Values estimated by a neural network for possibly hypothetical materials (not simulated directly).

1. C2H8N6NiS2 (space group No. 1): ML-r²SCAN+rVV10 compression modulus 19.9 GPa
2. GaAlS2 (space group I4/mcm): ML-DFT (r2SCAN) compression modulus 36.6 GPa
3. YPt2Ga4 (space group No. 136): ML-DFT (r2SCAN) compression modulus 128 GPa
4. Ca2Zn15In2 (space group No. 166): ML-DFT (r2SCAN) compression modulus 75 GPa
5. MnNb4O12 (space group P1): ML-r²SCAN+U compression modulus 96 GPa
6. Nb3IrCu2Zn3 (space group No. 189): ML-DFT (r2SCAN) compression modulus 179 GPa
7. Ca2Bi12Se21 (space group No. 148): ML-DFT-PBEsol compression modulus 34.2 GPa
8. Ba3WN4 (space group No. 62): ML-DFT (r2SCAN) compression modulus 59 GPa